Machine-learning estimates, not calculations

| Formula | Theory | Remark | Result |
|---|---|---|---|
| Pd(111)/VB2(10-11) junction | ML-predicted r²SCAN+rVV10 | - | interface separation energy 3.81 J/m^2 |
| Ta2O5(110)–Ti(0001) interface | ML-predicted r²SCAN+rVV10 | this method failed a lab check: a work of adhesion's change between two substrates | work of interfacial separation per unit area 3.05 J/m^2 |
| Ti3InN(100)/hexagonal CdSe(10-10) junction | ML-predicted r²SCAN+rVV10 | this method failed a lab check: work of separation | interface separation energy 1.64 J/m^2 |
| Al(100)/LaGa2(10-12) junction | ML-predicted r²SCAN+rVV10 | - | interface separation energy 1.84 J/m^2 |
| Er(10-10)/MgB2(10-10) junction | ML-predicted r²SCAN+rVV10 | - | interface separation energy 4.26 J/m^2 |
| YPd3(111)/Zr3Al3C5(0001) junction | ML-predicted r²SCAN+rVV10 | - | interface separation energy 3.17 J/m^2 |
| CsS(101)/SiO2(100) (I-42d) junction | ML-predicted r²SCAN+rVV10 | - | interface separation energy 0.77 J/m^2 |
| MoSi2(110)/Sc2C(0001) junction | ML-predicted r²SCAN+rVV10 | - | interface separation energy 3.39 J/m^2 |